| Compound | Symmetry | System | Functional | Remark | Result |
|---|---|---|---|---|---|
| Cs2Ca2Pb2Mg3Ge4O16 | I-42d | temperature: 300 | ML-r2SCAN meta-GGA | - | mean lattice thermal conductivity with one isotope of each element at 300 K by the Boltzmann equation in r2SCAN 0.89 W/(m K) |
| ML HfS$_{2}$ contacted by Cu (111) | - | - | ML-r²SCAN+rVV10 with HSE06 band edges | this method failed a lab check | electron barrier 0.25 eV |
| interface of Zn$_{0.3125}$Cd$_{0.6875}$Se$_{0.875}$Te$_{0.125}$ with In$_{x}$Al$_{1-x}$As (x = 0.9375), coherently strained to (110)-oriented InP | - | - | ML-HSE06 + spin-orbit coupling | this method failed a lab check | electron barrier from the first layer into the second -0.20 eV |
| CdTiP$_{2}$ | No. 122 | point defect Cd$_{P}$ | ML-DD-RSH-CAM | further charges may be stable | transition level above valence band (+1/0) 1.18 eV |
| crystalline PtTa on amorphous ZrO2 with 4.5 O/nm² between them | - | - | ML-r2SCAN meta-GGA | a learned potential made the glass | unrelaxed work of separation 3.80 J/m² |
| Na$_{2}$Sr$_{4}$Al$_{2}$Ta$_{2}$ON$_{8}$ | No. 14 | - | ML-r2SCAN meta-GGA | - | predicted band gap 2.98 eV |
| Fm$\bar{3}$m Au (110)/Fm$\bar{3}$m GeTe (110) | - | - | ML-r²SCAN+rVV10 | this method failed a lab check | work of separation 1.41 J/m² |
| Fd$\bar{3}$m HfW$_{2}$ (110) contact to P4$_{2}$/mnm ZnSb$_{2}$O$_{6}$ (100) | - | - | ML-r²SCAN+rVV10 with HSE06 band edges | this method failed a lab check | electron barrier -0.57 eV |